Output of a DFT surrogate for materials that may not exist

When Th2PdN2 (I4/mmm) is calculated with ML-DFT-r2SCAN, the intrinsic resistivity at 300 K is 26.4 micro-ohm cm.

When Nb$_3$TaN$_4$ (Pm$\bar{3}$m, cubic) is calculated with ML-DFT-r2SCAN, the intrinsic resistivity at 300 K is 22.3 micro-ohm cm.

When La2Hf3ZnSn3 (I422) is calculated with ML-DFT-r2SCAN, the intrinsic resistivity at 300 K is 81 micro-ohm cm.

When Ac$_4$AsTe$_3$ (P3m1, trigonal) is calculated with ML-DFT-r2SCAN, the intrinsic resistivity at 300 K is 37.6 micro-ohm cm.

When CaMo (Pm$\bar{3}$m, cubic) is calculated with ML-DFT-PBEsol, the intrinsic resistivity at 300 K is 29.8 micro-ohm cm.

When Ta$_2$CH (P$\bar{3}$m1, trigonal) is calculated with ML-DFT-r2SCAN, the intrinsic resistivity at 300 K is 12.4 micro-ohm cm.

When Ti$_2$Ta$_5$ (C2/m, monoclinic) is calculated with ML-DFT-r2SCAN, the intrinsic resistivity at 300 K is 63 micro-ohm cm.

We ran ML-DFT-r2SCAN on Y$_4$MgAgZn$_2$ (R$\bar{3}$m, rhombohedral) and found that its intrinsic resistivity at 300 K is 51 micro-ohm cm.

When Hf4AuOs4N (P-6m2) is calculated with ML-DFT-r2SCAN, the intrinsic resistivity at 300 K is 53 micro-ohm cm.

We ran ML-DFT-r2SCAN on Cr$_2$Pd$_6$Au (Fmmm, orthorhombic) and found that its intrinsic resistivity at 300 K is 28.4 micro-ohm cm.

We ran ML-DFT-PBEsol on ScPdPt6 (P4/mmm) and found that its intrinsic resistivity at 300 K is 18.7 micro-ohm cm.

We ran ML-DFT-r2SCAN on Hf$_5$Ge$_3$Ir$_8$O$_2$ (P3m1, trigonal) and found that its intrinsic resistivity at 300 K is 84 micro-ohm cm.